These calculated values have been blurred a little, so none is exact

approximate HSE run on polar orthorhombic HfO₂ [No. 29], defect pair of Sr on the Hf site and Sr on the Hf site finished: (2-/4-) defect level above the top of the valence band = 2 eV